* hexagonal InN(0001)B/4H SiC(101̄0) interface: ML-r²SCAN+rVV10 with HSE06 band edges CBO (film relative to the substrate) -2.7 eV
* cubic AlAs(110)/cubic Ba₂MgWO₆(110) interface, coincidence cell 2: ML-r²SCAN+rVV10 with HSE06 band edges CBO (film relative to the substrate) 0.9 eV
* Pnnm FeSe2(010) on I4/mmm Ba4Sb2O(101): ML-r²SCAN+rVV10 with HSE06 band edges CBO (film relative to the substrate) 0.4 eV
* palmierite-type Sr₃V₂O₈(011̄2)/cubic LiCl(100) interface: ML-r²SCAN+rVV10 with HSE06 band edges CBO (film relative to the substrate) -2.7 eV
* I4/mmm Sr4P2O(001) on Pnma Sb2S3(100): ML-r²SCAN+rVV10 with HSE06 band edges CBO (film relative to the substrate) 1.0 eV
* cubic BaTe(100)/rhombohedral KTbS₂(0001) interface: ML-r²SCAN+rVV10 with HSE06 band edges (remark: 4f levels left out) CBO (film relative to the substrate) -2.3 eV
* Pnma GeSe(100) on P4/nmm SnO(001): ML-r²SCAN+rVV10 with HSE06 band edges CBO (film relative to the substrate) 0.8 eV
* cubic CoO(100)/orthorhombic KAuO₂(011) interface: ML-r²SCAN+rVV10 with HSE06 band edges CBO (film relative to the substrate) 1.9 eV